Machine-learning estimates, not calculations

ZrB12 (100) (Fm-3m)/SrN2O6 (100) (Pa-3) interface; estimated r2SCAN+rVV10 (remark: this method failed a lab check: work of separation); W_sep: 0.91 J/m²